Surrogate-model predictions

At the surrogate r²SCAN+rVV10 level, Fm-3m VH2(110) on R-3m PtCoO2(01-12) shows an interface separation energy of 3.1 J/m².
At the surrogate r²SCAN+rVV10 level, P-6m2 MoC(11-20) on P63/mmc K3As(0001) (remark: this method failed a lab check: work of separation) shows an interface separation energy of 1.3 J/m².
According to surrogate r²SCAN+rVV10, the hexagonal MgB2(0001)/cubic ZrMo2(111) interface has an interface separation energy of 7.3 J/m².
According to surrogate r²SCAN+rVV10, the cubic YZn(100)/orthorhombic Ru4Si3(001) interface has an interface separation energy of 3.4 J/m².
At the surrogate r²SCAN+rVV10 level, the tetragonal MnPd(101)/A15 Nb3Te(100) interface shows an interface separation energy of 3.4 J/m².
According to surrogate r²SCAN+rVV10, I4/mcm Mo5Si3(101) on R-3m Ba2PCl(0001) (remark: this method failed a lab check: work of separation) has an interface separation energy of 0.9 J/m².
According to surrogate r²SCAN+rVV10, the tetragonal Zr3GeO8(001)/trigonal HfSe2(0001) interface has an interface separation energy of 0.3 J/m².
According to surrogate r²SCAN+rVV10, the cubic NbRuSb(100)/tetragonal AlInAs2(001) [zincblende (100)] interface has an interface separation energy of 2.1 J/m².
At the surrogate r²SCAN+rVV10 level, Fm-3m HfB12(111) on P4/mmm CoPt(101) shows an interface separation energy of 5 J/m².
According to surrogate r²SCAN+rVV10, the chalcopyrite CuBS2(101)/rhombohedral Bi2Te3(0001) interface has an interface separation energy of 0.5 J/m².
According to surrogate r²SCAN+rVV10, the B35 CoSn(20-21)/cubic K2SnCl6(100) interface (remark: this method failed a lab check: work of separation) has an interface separation energy of 0.4 J/m².
At the surrogate r²SCAN+rVV10 level, the hexagonal Ru2B3(10-10)/half-Heusler YNiSb(110) interface (remark: this method failed a lab check: work of separation) shows an interface separation energy of 2.8 J/m².
According to surrogate r²SCAN+rVV10, P-421c Pd4Se(110) on P42/n Zr3Ge(100) has an interface separation energy of 4.8 J/m².
At the surrogate r²SCAN+rVV10 level, the orthorhombic Ru2Si(010)/tetragonal InGaAs2(100) [zincblende (110)] interface (remark: this method failed a lab check: work of separation) shows an interface separation energy of 2.3 J/m².
According to surrogate r²SCAN+rVV10, the face-centered cubic Pt(111)/cubic Li2AgSb(110) interface (remark: this method failed a lab check: work of separation) has an interface separation energy of 2.7 J/m².
At the surrogate r²SCAN+rVV10 level, the tetragonal WB(001)/tetragonal CuAu(001) interface shows an interface separation energy of 4 J/m².
At the surrogate r²SCAN+rVV10 level, Pm-3m ZrRh3(110) on Fm-3m K2Se(111) (remark: this method failed a lab check: work of separation) shows an interface separation energy of 1 J/m².
According to surrogate r²SCAN+rVV10, P4132 Ta3Al2C(110) on P21/m TaSe3(001) has an interface separation energy of 2.2 J/m².
At the surrogate r²SCAN+rVV10 level, the Ba(110)/Al-terminated aluminium diboride-structured AlB2(0001) interface (remark: this method has passed no lab check, and failed one on pairs that react) shows a work of interfacial separation per unit area of 1.5 J/m².
According to surrogate r²SCAN+rVV10, P-3m1 Sb2Te(0001) on I4/mmm NbGa3(112) has an interface separation energy of 1 J/m².
According to surrogate r²SCAN+rVV10, the tetragonal Zr3Te(100)/perovskite Ti3AlN(100) interface has an interface separation energy of 2.9 J/m².
According to surrogate r²SCAN+rVV10, P-6m2 MoP(10-11) on P4/mbm V3B2(100) has an interface separation energy of 4.5 J/m².
At the surrogate r²SCAN+rVV10 level, the cubic MgS(100)/orthorhombic CaZrO3(010) interface shows an interface separation energy of 0.8 J/m².
At the surrogate r²SCAN+rVV10 level, the CsCl-type YbPd(110)/cubic Co2MnSi(110) interface shows an interface separation energy of 2.7 J/m².
According to surrogate r²SCAN+rVV10, the hexagonal Ti2AlC(0001)/cubic CuI(111)A interface (remark: this method failed a lab check: work of separation) has an interface separation energy of 1.4 J/m².
According to surrogate r²SCAN+rVV10, the tetragonal Bi2OS2(001)/orthorhombic Zn2SnO4(001) [spinel (100)] interface has an interface separation energy of 0.7 J/m².
At the surrogate r²SCAN+rVV10 level, the triclinic HfZrO4(101) [baddeleyite (-101)]/orthorhombic InPO4(010) interface shows an interface separation energy of 1.9 J/m².
According to surrogate r²SCAN+rVV10, P63/mmc Ti3Al(20-21) on P42/mnm TaO2(110) has an interface separation energy of 3.2 J/m².
According to surrogate r²SCAN+rVV10, the ε-GaSe(0001)/orthorhombic Al2TiO5(010) interface has an interface separation energy of 0.3 J/m².
At the surrogate r²SCAN+rVV10 level, P63mc InN(11-20) on Fm-3m ThO2(110) shows an interface separation energy of 1.1 J/m².
According to surrogate r²SCAN+rVV10, Pmmn Cu3Al(100) on C2/c Nb2O5(001) (remark: this method failed a lab check: work of separation) has an interface separation energy of 1.1 J/m².
According to surrogate r²SCAN+rVV10, the tetragonal MoO2(100)/α-Tl(10-10) interface has an interface separation energy of 0.8 J/m².